crystal  functional  interface energy [J/m²]
Ni$_{3}$Sb–InAs(100) interface  ML-r2SCAN  0.7
ScSn$_{2}$–4H-SiC(000-1) interface  ML-r2SCAN  1.2
LuSi–AlN(10-10) interface  ML-r2SCAN  1.9
HfGa$_{2}$–ZnSe(001) interface  ML-r2SCAN  0.5
OsB$_{2}$–Ge(100) interface  ML-r2SCAN  1.6
LaZn on Ga2AsP(110)  ML-r2SCAN  -1.6
Hf on AlGaN2(000-1)  ML-r2SCAN  -2.8
PdSi–F-terminated diamond(111) interface  ML-r2SCAN  -4.3
Rh$_{2}$Si–ZnO(0001) interface  ML-r2SCAN  1.0
Gd$_{5}$Si$_{3}$–diamond(100) interface  ML-r2SCAN  3.5
Cu$_{2}$As–CdSe(10-10) interface  ML-r2SCAN  0.4
LaPd5 on GaAs(001)  ML-r2SCAN  -0.2